Calculated results with some random noise added

compound & space group & case & method & remark & result \\
\hline
beta-Ga2O3 & C2/m & N on O's site next to Zr on Ga's site & approximate hybrid DFT (HSE06) & - & binding energy E$_{b}$ (neutral pair from neutral constituents, positive means attraction) 2.3 eV \\
wurtzite aluminum nitride & P6$_{3}$mc & Li substitutional on Al next to a Zn substitutional on Al & approximate hybrid DFT (HSE06) & - & binding energy E$_{b}$ ((Li$_{Al}$-Zn$_{Al}$)$^{2-}$ from Li$_{Al}^{1-}$ + Zn$_{Al}^{1-}$, positive means attraction) -0.79 eV \\
HfZrO$_{4}$ (HZO) & Pc & Si substitutional on Hf next to an O vacancy, an ordered alloy & approximate hybrid DFT (HSE06) & - & binding energy E$_{b}$ (neutral pair from neutral constituents, positive means attraction) 0.38 eV \\
theta-Al2O3 & C2/m & Ga on Al's site next to Mg on Al's site & approximate hybrid DFT (HSE06) & - & binding energy E$_{b}$ (neutral pair from neutral constituents, positive means attraction) -0.49 eV \\
silicon-I & - & substitutional Al next to a C interstitial & approximate hybrid DFT (HSE06) & Al_Si–C_i can rearrange into a lower defect & binding energy E$_{b}$ ((Al$_{Si}$-C$_{i}$)$^{1-}$ from Al$_{Si}^{1-}$ + C$_{i}^{0}$, positive means attraction) 0.67 eV \\
monoclinic hafnium oxide & - & Sc substitutional on Hf next to a Ti substitutional on Hf & approximate hybrid DFT (HSE06) & - & binding energy E$_{b}$ ((Sc$_{Hf}$-Ti$_{Hf}$)$^{2-}$ from Sc$_{Hf}^{1-}$ + Ti$_{Hf}^{1-}$, positive means attraction) -0.32 eV \\
α-gallium nitride & - & C substitutional on N next to an O substitutional on N & approximate hybrid DFT (HSE06) & - & binding energy E$_{b}$ (neutral pair from neutral constituents, positive means attraction) 3.22 eV \\
4H-SiC & P63mc & B on Si's site next to S on C's site & approximate hybrid DFT (HSE06) & - & binding energy E$_{b}$ ((B$_{Si}$-S$_{C}$)$^{0}$ from B$_{Si}^{1-}$ + S$_{C}^{1+}$, positive means attraction) 1.62 eV \\